Machine-learning estimates for possibly hypothetical materials (not first-principles results):

When BaLu2O4 (space group Cmcm) is calculated with ML-DFT-r2SCAN, the frequency of the highest phonon mode is 605 cm⁻¹. When Cs2PdBi2 (space group Cmcm) is calculated with ML-r²SCAN+rVV10, the frequency of the highest phonon mode is 190 cm⁻¹. When K2VCl4F2 (space group C2/m) is calculated with ML-r²SCAN+U, the frequency of the highest phonon mode is 678 cm⁻¹. We ran ML-r²SCAN+rVV10 on Sr3P2 (space group Ia-3) and found that its frequency of the highest phonon mode is 278 cm⁻¹.